However they are worded, all statements below give machine-learned estimates of the named method's results, not calculations or measurements. Some random noise has been added.

Next is the Bi(0001)/rutile-type SiO2(110) junction incorporating 7.9e14 atoms/cm² of N (remark: this method failed a lab check: a work of adhesion's change between two substrates), where ML-predicted r2SCAN+rVV10 puts the work of separation (relaxed separated slabs minus the joined interface, per unit area, with the impurity on its preferred side) at about 0.2 J/m².
[ML-predicted r2SCAN+rVV10] The relaxed adhesion energy (work per area to split the interface, minimized over which surface keeps the impurity) for Sn(100) on V-terminated V2AlC(0001) with S at 7.8 atoms per nm² where the two meet (remark: this method has passed no lab check, and failed one on pairs that react) is 0.8 J/m².
With exchange and correlation described by ML-predicted r2SCAN+rVV10, the relaxed work of separation (impurity left on the energetically preferred surface) for the Sc(0001)/MgAl2O4(001) boundary decorated with Ti at an areal density of 9.2 nm^-2 (remark: this method failed a lab check: a work of adhesion's change between two substrates) is 1.9 J/m².
Estimated interfacial work of separation for a film of Co(0001) on MoSi2(001) with Cr impurities at 8.2e14 cm⁻² at the interface (remark: this method has passed no lab check, and failed one on pairs that react) (ML-predicted r2SCAN+rVV10): 3.9 J/m².
If ML-predicted r2SCAN+rVV10 is used for the Sb(0001)/LaPO4(010) interface with 7.0 atoms of S per square nanometre (remark: this method failed a lab check: a work of adhesion's change between two substrates), the resulting relaxed separation work (lower of the values for leaving the impurity on the film or on the substrate) is 0.16 J/m².
For an overlayer of Ag(111) on SrO-terminated SrTiO3(001) with 0.92 ML of Zr at the buried interface (remark: not checked against measurements), ML-predicted r²SCAN gives the work of separation after relaxation as 1.93 J/m².
Note on LaScO3(010) coated with Nb(110), with B impurities at 4.6e14 cm⁻² at the boundary (remark: this method failed a lab check: a work of adhesion's change between two substrates): work of separation with ML-predicted r2SCAN+rVV10 is 2.24 J/m².
In this work, the relaxed separation work (lower of the values for leaving the impurity on the film or on the substrate) for Ni(111) deposited over S at an areal density of 10.1 nm^-2 on AlF3(11-20) (remark: not checked against measurements) at the ML-predicted r²SCAN level is about 0.0 J/m².
The ML-predicted r²SCAN data give the film-substrate work of separation (including relaxation, with the impurity remaining on the surface where it is more stable) for the interface between Ta(110) and AlN(11-20) containing 3.1 atoms of O per square nanometre (remark: not checked against measurements) as about 1.9 J/m².
Checked the ML-predicted r²SCAN relaxed separation work (lower of the values for leaving the impurity on the film or on the substrate) for TiN(001) on VB(101) with 11.8 C atoms per square nanometre where the two meet (remark: not checked against measurements) and got about 0.7 J/m².
Within the ML-predicted r2SCAN+rVV10 approximation, the film-substrate work of separation (including relaxation, with the impurity remaining on the surface where it is more stable) for the interface between Cu(111) and Y2O3(110) containing C at a dose of 6.3e14 cm^-2 (remark: this method failed a lab check: a work of adhesion's change between two substrates) takes the value about 1.02 J/m².
The entry for the Ba(110)-on-N-terminated Ti3AlN(001) interface carrying S at a coverage of 1.75 ML (remark: this method has passed no lab check, and failed one on pairs that react) records the ML-predicted r2SCAN+rVV10 relaxed adhesion energy (work per area to split the interface, minimized over which surface keeps the impurity) as 1.5 J/m².
We report the ML-predicted r²SCAN work of adhesion (energy per area to part the interface into relaxed surfaces, leaving the impurity where the energy is lower) for Pt(001) on ZnO(10-10) with 9.5 atoms of F per square nanometre trapped beneath the film (remark: not checked against measurements) as about 0.7 J/m².
The table lists the ML-predicted r²SCAN relaxed interfacial work of separation for a film of Zn(0001) on Ti-terminated Ti2AlC(0001) with a sheet density of 1.1e15 C atoms per cm² at the interface (remark: not checked against measurements) as 1.96 J/m².
Checked the ML-predicted r²SCAN interfacial work of separation for Ag(001) on rutile-type GeO2(100) with Cl impurities at 4.0e14 cm⁻² where the two meet (remark: not checked against measurements) and got 0.1 J/m².
Note on Ga(010)/MgF2(110) with a sheet density of 5.9e14 S atoms per cm² between film and substrate (remark: this method failed a lab check: a work of adhesion's change between two substrates): relaxed work of separation (cost per unit area of detaching the film, with the impurity on the more favourable face) with ML-predicted r2SCAN+rVV10 is about 0.3 J/m².
This section concerns NiSi2(110) coated with In(101), with C impurities at 8.8e14 cm⁻² at the boundary (remark: not checked against measurements), whose film-substrate work of separation (including relaxation, with the impurity remaining on the surface where it is more stable) in ML-predicted r²SCAN is about 0.8 J/m².
